{"formula": "Mn8Zn", "sg": "I4/mmm", "case": "(301) surface", "xc": "ML-r2SCAN meta-GGA", "work function [eV]": 4.5}
{"formula": "Ga1 Hf1 Mn1 Pt1(110) slab", "sg": "F4̄3m", "xc": "ML-r2SCAN meta-GGA", "work function [eV]": 4.3}
{"formula": "B8 La5 Si2(201) slab", "sg": "P4/mbm", "xc": "ML-r2SCAN meta-GGA", "work function [eV]": 2.8}
{"formula": "Al1 In1 Nb8(011̄8) slab", "sg": "R3̄m", "xc": "ML-r2SCAN meta-GGA", "work function [eV]": 4.1}
{"formula": "Al1 Ti1 V1(213̄0) slab", "sg": "P6₃/mmc", "xc": "ML-r²SCAN+rVV10", "work function [eV]": 4.4}
{"formula": "Ge3 Sb1 V12(312) slab", "sg": "Fm3̄", "xc": "ML-r2SCAN meta-GGA", "work function [eV]": 4.0}
{"formula": "Ga2 Y5 Zn1(0001) slab", "sg": "R3̄m", "xc": "ML-r2SCAN meta-GGA", "work function [eV]": 2.9}
{"formula": "P2 Pd13(023) slab", "sg": "P1̄", "xc": "ML-r2SCAN meta-GGA", "work function [eV]": 5.0}